Surrogate-model predictions

| Crystal | Case | Theory | Remark | (3-/-) CTL below the CBM [eV] |
|---|---|---|---|---|
| m-ZrO2 | complex formed by zirconium-site aluminum and zirconium-site barium | ML-HSE | shallow levels aren't counted | 2.96 |